Machine-learning estimates for possibly hypothetical materials (not calculations)

[ML-GGA-PBEsol] Pt5MgP in P4/mmm: estimated band gap = 0.00 eV
[ML-r²SCAN+rVV10] Ag2BeSnBr6 in R3: estimated band gap = 2.82 eV
[ML-r²SCAN+rVV10] C15H19PO4 in P-1: estimated band gap = 3.79 eV
[ML-r²SCAN] Rh3ZnIn2 in P4/mmm: estimated band gap = 0.00 eV
[ML-r²SCAN] La4FeAg3 in P4/mmm: estimated band gap = 0.00 eV
[ML-r²SCAN] Cs4Rb2Nb3Bi3O18 in P4mm: estimated band gap = 0.57 eV
[ML-r²SCAN] Ti3MnNi4Ir3 in C2/m: estimated band gap = 0.00 eV
[ML-r²SCAN+rVV10] PdLi6Sn2 in P-62m: estimated band gap = 0.00 eV